Machine-learning estimates, not calculations

surrogate HSE06 predicts that C on O's site next to interstitial Cl in MgO (space group Fm-3m) (remark: shallow levels aren't counted) has a transition level ε(3+/+) measured from the VBM of 1.93 eV.
estimated HSE06 gives La on Si's site next to interstitial F in zinc-blende SiGe (space group F-43m) (an ordered alloy) (remark: shallow levels aren't counted) a transition level ε(−/2−) measured from the VBM of 0.85 eV.
estimated HSE06 gives a pair made of Zn substituting for Si and Ni at an interstitial site in HfSiO4 (space group I4_1/amd) (remark: shallow levels aren't counted) a transition level ε(−/2−) measured from the VBM of 4.56 eV.
surrogate HSE06 gives a pair made of Si substituting for Ti and Y substituting for Ti in anatase (TiO2) (remark: shallow levels aren't counted) a transition level ε(+/0) measured from the VBM of 1.02 eV.
surrogate HSE06 gives Sr on Ge's site next to W on Ge's site in rutile GeO2 (space group P42/mnm) (remark: shallow levels aren't counted) a transition level ε(+/0) measured from the VBM of 0.74 eV.
ML-estimated HSE06 predicts that a pair made of Mg substituting for Si and P substituting for O in alpha-quartz SiO2 (space group P3_221) (remark: shallow levels aren't counted) has a transition level ε(+/0) measured from the VBM of 3.67 eV.
estimated HSE06 predicts that a pair made of In substituting for B and O substituting for N in cubic BN (remark: shallow levels aren't counted) has a transition level ε(+/−) measured from the VBM of 4.58 eV.
estimated HSE06 gives a pair made of Sn substituting for Al and K at an interstitial site in theta-Al2O3 (remark: shallow levels aren't counted) a transition level ε(0/2−) measured from the VBM of 6.44 eV.
estimated HSE06 predicts that a pair made of C substituting for O and Na substituting for Zn in wurtzite ZnO (space group P6_3mc) (remark: shallow levels aren't counted) has a transition level ε(5+/4+) measured from the VBM of 0.44 eV.
ML-predicted HSE06 gives a pair made of Sr substituting for Zr and Cl at an interstitial site in monoclinic ZrO2 (space group P2_1/c) (remark: shallow levels aren't counted) a transition level ε(2−/3−) measured from the VBM of 3.95 eV.
surrogate HSE06 predicts that a pair made of Fe substituting for Al and Ti substituting for Al in w-AlN (remark: shallow levels aren't counted) has a transition level ε(0/−) measured from the VBM of 4.06 eV.
surrogate HSE06 predicts that a pair made of F substituting for S and Nb substituting for Mo in 2H-MoS2 (space group P6_3/mmc) (remark: shallow levels aren't counted) has a transition level ε(0/−) measured from the VBM of 1.08 eV.
ML-estimated HSE06 predicts that a pair made of As substituting for Hf and P substituting for O in monoclinic HfO2 (remark: shallow levels aren't counted) has a transition level ε(2−/4−) measured from the VBM of 5.17 eV.
ML-predicted HSE06 gives a pair made of Nb substituting for Ca and interstitial F in alpha-CaF2 (remark: shallow levels aren't counted) a transition level ε(−/2−) measured from the VBM of 9.04 eV.
ML-estimated HSE06 predicts that a pair made of P substituting for Si and Mn at an interstitial site in 4H-SiC (remark: shallow levels aren't counted) has a transition level ε(2+/+) measured from the VBM of 1.48 eV.
estimated HSE06 predicts that a pair made of N substituting for O and Ti substituting for Sn in rutile SnO2 (space group P4_2/mnm) (remark: shallow levels aren't counted) has a transition level ε(4+/3+) measured from the VBM of 0.72 eV.